Rough figures, taken from calculations and perturbed at random

Within approximate hybrid DFT (HSE06), the Ge_Ga-Si_Ga associate in GaN is found to have a pair binding energy (isolated defects minus complex) for Fermi level at the conduction band minimum of -0.61 eV. N on O's site next to interstitial Li in wurtzite ZnO [P63mc] was studied in approximate hybrid DFT (HSE06) (remark: N_O–Li_i(+4) may not be converged; the host may rearrange around N_O(+3)), where its pair binding energy (isolated defects minus complex) for (N_O-Li_i) (q = +4) from N_O (q = +3) + Li_i (q = +1) equals -0.89 eV. Ta on Hf's site next to interstitial H in monoclinic HfO2 [P21/c] was studied in approximate hybrid DFT (HSE06), where its charge-state transition level (−/0) referenced to the VBM equals 5.22 eV. The Al_Zr-Mg_Hf associate in ordered Hf0.5Zr0.5O2 [Pc] (atomically ordered alloy) was studied in approximate hybrid DFT (HSE06) (remark: the host may rearrange around Al_Zr–Mg_Hf(0); the host may rearrange around Al_Zr–Mg_Hf(-1); Al_Zr–Mg_Hf can rearrange into a lower defect), where its charge-state transition level (−/0) referenced to the VBM equals 1.62 eV. Within approximate hybrid DFT (HSE06), the Sb_Ge-V_Ge associate in rutile GeO2 [P4_2/mnm] is found to have a charge-state transition level (3−/2−) referenced to the VBM of 1.96 eV. Within approximate hybrid DFT (HSE06), the Al_Si-Hf_Si associate in beta-Si3N4 (remark: some electrons of Al_Si–Hf_Si(-2) may be the host's own) is found to have a charge-state transition level (2−/−) referenced to the VBM of 5.06 eV. The Ge_Al-N_i associate in AlN was studied in approximate hybrid DFT (HSE06), where its pair binding energy (isolated defects minus complex) for (Ge_Al-N_i) (q = -2) from Ge_Al (q = -1) + N_i (q = -1) equals 1.79 eV. Within approximate hybrid DFT (HSE06), the Sn_Si-F_i associate in Si is found to have a pair binding energy (isolated defects minus complex) for neutral pair from neutral constituents of -0.47 eV. Within approximate DFT (r2SCAN), vacancy-assisted diffusion of substitutional Si on Nb sites in Nb is found to have a 3D migration barrier of 1.45 eV. Within approximate hybrid DFT (HSE06), F on O's site next to Mg on Si's site in α-quartz SiO2 [P3221] (remark: the host may rearrange around F_O–Mg_Si(+2); the host may rearrange around Mg_Si(+1); a lower state of Mg_Si(+1) may be missing) is found to have a pair binding energy (isolated defects minus complex) for (F_O-Mg_Si) (q = +2) from F_O (q = +1) + Mg_Si (q = +1) of 1.35 eV. Fe interstitial migration in InP (1+ charge state, unpaired electrons: 3) was studied in approximate DFT (r2SCAN) (remark: The search reached its limit of time before it had tried every likely hop, so a lower path is likelier than usual), where its 3D migration barrier equals 0.59 eV. The N_C-V_Si associate in 4H-SiC was studied in approximate hybrid DFT (HSE06) (remark: N_C–v_Si can rearrange into a lower defect), where its charge-state transition level (0/+) referenced to the VBM equals -0.65 eV.